| Compound | Space group | Method | Result |
|---|---|---|---|
| Ge₅SiSn₂Sr₄Te₁₄ | Ccce, #68 | ML-r2SCAN | clamped-ion permittivity ε_∞ computed with the r2SCAN functional 14 |
| GeLa₃NaPm₄S₁₃ | P2/c, #13 | ML-HSE06 | high-frequency dielectric constant 6.0 |
| Ho₂O₁₂Sr₉ | C2/m, #12 | ML-HSE06 | high-frequency dielectric constant 3.4 |
| HNa₂O₂V | C2/m, #12 | ML-HSE06 | high-frequency dielectric constant 3.7 |
| As₁₁Cs₁₇P₃Te₂₁ | P2₁, #4 | ML-HSE06 | high-frequency dielectric constant 5.1 |
| wadeite-type O₉Rb₂Si₃Ti | - | ML-r2SCAN | clamped-ion permittivity ε_∞ computed with the r2SCAN functional 3.0 |
| MgRaTe₂ | R-3m, #166 | ML-r2SCAN | clamped-ion permittivity ε_∞ computed with the r2SCAN functional 6.6 |
| indium oxychloride | Pmmn, #59 | ML-r²SCAN and r²SCAN+rVV10 | high-frequency dielectric constant 3.4 |